{"compound": "amorphous ZnO-Al2O3-In2O3 (molar ratio 87:9.6:3.4)", "method": "ML-r²SCAN+rVV10", "remark": "a learned potential made the glass", "formation energy [eV/atom]": -1.88}
{"compound": "Cd2Ge2AsP3", "space_group": "C2", "method": "ML-DFT-r2SCAN", "electronic permittivity by r2SCAN": 11.6}
{"compound": "amorphous La2O3–TiO2–ZrO2–Ta2O5 (33.1 mol% La2O3, 44.6 mol% TiO2, 20.3 mol% ZrO2, 2 mol% Ta2O5)", "method": "ML-DFT-r2SCAN", "remark": "a learned potential made the glass", "static dielectric constant": 24.3}
{"compound": "Cu8Cr4Ge7I24", "space_group": "P-3m1", "method": "ML-r²SCAN+U", "shear modulus [GPa]": 10.8}
{"compound": "orthorhombic C7H9N", "space_group": "Fdd2", "method": "ML-r²SCAN+rVV10", "mean electron effective mass [electron masses]": 3.8}
{"compound": "crystalline WZr on amorphous HfSiO4 with 7 O/nm² between them", "method": "ML-DFT-r2SCAN", "remark": "a learned potential made the glass; this method failed a lab check", "effective work function [eV]": 3.95}
{"compound": "CrB-structured YSi(111)/Y(0001) interface", "method": "ML-r²SCAN+rVV10", "remark": "this method failed a lab check", "work of separation [J/m²]": 2.28}
{"compound": "amorphous Si83B17 oxynitride with 50% N", "method": "ML-r²SCAN+rVV10", "remark": "a learned potential made the glass", "Young's modulus [GPa]": 145}
{"compound": "tetragonal AgCuInGaTe4(1 0 0) surface", "space_group": "I-4", "method": "an ML model of the study of adsorption in HSE06 (starting from r²SCAN's structures)", "adsorption energy of F by HSE06 [eV]": -0.18}
{"compound": "Nb6PtAl", "space_group": "Pm-3", "system": "(221) surface", "method": "ML-DFT-r2SCAN", "surface energy [J/m²]": 2.45}
{"compound": "orthorhombic LaPd4Pt2(1 0 3) surface", "space_group": "Pnma", "method": "ML-DFT-r2SCAN", "work function [eV]": 4.22}
{"compound": "monolayer MoTe2 on Al(110)", "method": "ML-r²SCAN+rVV10", "unrelaxed work of separation [J/m²]": 0.58}